Learned estimates of DFT results for possibly hypothetical materials (not simulated directly)

Sb(0001) bonded to KBr(001) by ML-r²SCAN+rVV10 (remark: this method failed a lab check) -> work of separation 0.20 J m-2
Sb(0001) bonded to ZnWO₄(010) by ML-r²SCAN+rVV10 (remark: this method failed a lab check) -> work of separation 0.35 J m-2
Fe(110) bonded to TiN(001) by ML-r²SCAN+rVV10 (remark: this method failed a lab check) -> work of separation 2.73 J m-2
CuAu(101) bonded to B-ended TaB₂(0001) by ML-r²SCAN+rVV10 (remark: this method failed a lab check) -> work of separation 2.57 J m-2
Zn(0001) bonded to Sb₂O₃(100) by ML-r²SCAN+rVV10 (remark: this method failed a lab check) -> work of separation 0.30 J m-2
Rh(111) bonded to N-ended Ta₂N(0001) by ML-r²SCAN+rVV10 (remark: this method failed a lab check) -> work of separation 2.75 J m-2
Ir(111) bonded to RhSi(001) by ML-r²SCAN+rVV10 (remark: this method failed a lab check) -> work of separation 3.99 J m-2
Pb(111) bonded to NaTaO₃(120) by ML-r²SCAN+rVV10 (remark: this method failed a lab check) -> work of separation 0.28 J m-2